Approximate values from a learned model for possibly hypothetical materials (not first-principles results).

When the interchange of one Al atom and one Y atom in intermetallic Y5Al3 in I4/mcm (charge: 0) is calculated with ML-r²SCAN, the energy to exchange two nearby atoms is 1.66 eV. We ran ML-r2SCAN+rVV10 with HSE06 band edges on Nb(110) on CaWO4(001) (scheelite structure) and found that its electron barrier is 1.14 eV. We ran ML-r²SCAN on double perovskite Ba2InTaO6 and found that its mean lattice thermal conductivity with one isotope of each element at 300 K by the Boltzmann equation in r2SCAN is 6.5 W/(m K). When Y6Sc6Sb5As5N2 in C2/m is calculated with ML-r2SCAN+rVV10, the bulk modulus is 82 GPa. We ran ML-r2SCAN+rVV10 with HSE06 band edges on a film of Pt(111) on Na2O(111) (antifluorite type) and found that its electron barrier is 2.66 eV. When a neutral V_O center in Cu2Hf8O21 (copper hafnium oxide) in C2/m (O-rich regime) is calculated with ML-r²SCAN, the defect formation energy is 0.39 eV. When Sc7Hf in R-3m is calculated with ML-r²SCAN, the shear modulus is 34.1 GPa. We ran ML-HSE06 on ScAg6RhF12 (scandium silver rhodium fluoride) in P6322 and found that its predicted band gap is 2.86 eV. When a (201) slab of BiMnInO5 (bismuth manganese indium oxide) in Pbam (from the bulk band edges) is calculated with ML-HSE06, the ionization energy is 6.38 eV. We ran ML-HSE06 on a Mo_As center in BeGaAsTe in R3m (remark: further charges may be stable) and found that its transition level above valence band (+1/0) is 0.14 eV. We ran ML-r2SCAN+rVV10 on 2L-LuOBr (remark: this method failed a lab check) and found that its work of separation is 0.272 J/m². When HfAu2 in P42/m is calculated with ML-r²SCAN, the plasma frequency is 2.81 eV. When HfSbSe (011) in Immm is calculated with ML-r²SCAN, the surface energy is 0.47 J/m2. We ran ML-RPBE on the (10-11) surface of Ag11Sb in P321 and found that its adsorption energy of OH by RPBE is 0.54 eV. When intermetallic Zr2Ga3Mg in Fmmm is calculated with ML-r²SCAN, the shear modulus is 73 GPa. When MnVO3 in Pnma is calculated with ML-r2SCAN+U (remark: without LO-TO splitting), the top optical phonon is 721 cm-1. When the (111) surface of Zr2Ga6Ru in Fm-3m is calculated with ML-RPBE, the adsorption energy of CO by RPBE is -0.98 eV. When Co3B (cobalt boride) in P21/m is calculated with ML-r²SCAN, the bulk modulus is 238 GPa. We ran ML-r²SCAN on TmY(BO3)2 in R-3 (remark: 4f levels left out) and found that its predicted band gap is 5.81 eV. When melt-quenched amorphous 92.5SiO2-7.5Na2O (mol%) is calculated with ML-r2SCAN+rVV10 (remark: a learned potential made the glass), the Young's modulus is 63 GPa. We ran ML-r²SCAN on the GaSb(100)/ScGe interface and found that its interface energy is 0.32 J/m². When the CdSe–MgSe0.3125Te0.6875 heterointerface on a (001) CdS substrate is calculated with ML-HSE06 with spin–orbit coupling (remark: this method failed a lab check), the electron barrier from the first layer into the second is 1.40 eV. When monolayer MoSSe (Se side down) on AuAl2(111) is calculated with ML-r2SCAN+rVV10 with HSE06 band edges (remark: this method failed a lab check), the electron barrier is 0.73 eV. We ran ML-r2SCAN+rVV10 on a film of Mg(0001) on ThO2(110) (fluorite type) (remark: this method failed a lab check) and found that its work of separation is 0.89 J/m².